Calculated results with some random noise added

Compound; Case; Theory; Remark; Binding energy for Zr_Hf^{0} + F_i^{-} -> (Zr_Hf–F_i)^{-} (positive means attraction) [eV]
m-HfO2; F interstitial defect neighboring a Zr substitutional on Hf (F_i–Zr_Hf); approximate HSE06 hybrid DFT; "Zr_Hf–F_i can rearrange into a lower defect; F_i can rearrange into a lower defect"; -0.2